Approximate values from a learned model for real and hypothetical materials

When K2AgAl (R3m) is calculated with ML-r2SCAN+rVV10, the free-carrier plasma frequency is 4.08 eV.
When YCa2Pd (Cmcm) is calculated with ML-r²SCAN, the free-carrier plasma frequency is 2.55 eV.
We ran ML-r²SCAN on Ni3PdPt32W8 (P63/mmc) and found that its free-carrier plasma frequency is 2.54 eV.
We ran ML-r²SCAN on ZrPt3Si (P4/nmm) and found that its free-carrier plasma frequency is 3.50 eV.
When Zr3Mg3RhFeZn (P-6) is calculated with ML-r²SCAN, the free-carrier plasma frequency is 2.66 eV.
When Sr7Al10 (R-3m) is calculated with ML-r²SCAN, the free-carrier plasma frequency is 2.21 eV.
When CuIr3 (I4/mmm) is calculated with ML-r²SCAN, the free-carrier plasma frequency is 5.56 eV.
When V2Pd8Ag (C2/m) is calculated with ML-r²SCAN, the free-carrier plasma frequency is 2.53 eV.
We ran ML-r²SCAN on Mg2HfZr3N6 (P63/mmc) and found that its free-carrier plasma frequency is 2.02 eV.
We ran ML-r²SCAN on La2AgAuGe2 (P3m1) and found that its free-carrier plasma frequency is 1.06 eV.
We ran ML-r²SCAN on Sm4Ru7Sn6 (Pm-3m) and found that its free-carrier plasma frequency is 2.08 eV.
When Rh8Pd2Au (C2/m) is calculated with ML-r²SCAN, the free-carrier plasma frequency is 4.86 eV.
We ran ML-r²SCAN on Ta2Al2V3Fe2Ir7 (P-4m2) and found that its free-carrier plasma frequency is 3.21 eV.
When Ti3Ga4 (I4/mmm) is calculated with ML-r²SCAN, the free-carrier plasma frequency is 3.72 eV.
We ran ML-r²SCAN on La4YHf4Sc3In4 (P-3m1) and found that its free-carrier plasma frequency is 2.27 eV.
When TaAu7Sb2Si2 (C2/m) is calculated with ML-r²SCAN, the free-carrier plasma frequency is 4.01 eV.